formula & space group & system & functional & remark & result \\
\hline
Cs2Sr3Be18Au2Br9 & P4/nmm, no. 129 & - & ML-DFT (r2SCAN) & - & predicted bandgap 0.00 eV \\
Ag (001) coating on K-terminated cubic perovskite-type KMgF3 (001) & - & - & ML-r²SCAN+rVV10 with HSE06 band edges & - & electron barrier height 5.30 eV \\
La2Cu2O2TeS & P4mm, no. 99 & promethium at the copper position & ML-r²SCAN with HSE06 band edges & further charges may be stable; 4f levels left out & (0/−) thermodynamic transition level above the valence band edge 1.88 eV \\
SrCaMn2Cd2O8(001) & P-1, no. 2 & - & ML-r²SCAN+U+rVV10 & - & VBM depth below vacuum 4.78 eV \\
amorphous Ba0.7La0.3O1.15/Si insulator-semiconductor interface & - & - & ML-r²SCAN with hybrid band edges & a learned potential made the glass; this method failed a lab check & CBO (Ba0.7La0.3O1.15 minus Si) 0.96 eV \\
Sr2Nb3Si4(010) & Pnma, no. 62 & - & ML-DFT (r2SCAN) & - & workfunction 3.80 eV \\
interface of β-Al0.25In0.25Ga1.5O3 with β-(Al0.375Ga0.625)2O3 (substrate: β-Al0.5Ga1.5O3(−201)) & - & - & an ML model of a dielectric-dependent hybrid+SOC & this method failed a lab check & conduction band step from β-Al0.25In0.25Ga1.5O3 to β-Al0.75Ga1.25O3 0.52 eV \\
GaN (10-10)–RuGa interface & - & - & ML-DFT (r2SCAN) & - & interfacial energy 1.66 J/m² \\
interface of Ge with AlGaAs (50% Al) (substrate: Si0.03Ge0.97(001)) & - & - & ML-HSE06+SOC & this method failed a lab check & conduction band step from Ge to Al0.5Ga0.5As 0.26 eV \\
monolayer GeS on Zn(10-10) & - & - & ML-r²SCAN+rVV10 & - & rigid work of separation 0.52 J/m² \\
Fr8Rb4TiPb5Sn3S4 & P1, no. 1 & - & ML-r²SCAN+rVV10 & - & predicted bandgap 0.85 eV \\
MgCu3Ni2Pt3O12 & Imma, no. 74 & - & ML-r²SCAN+U & - & ΔEf -1.07 eV/atom \\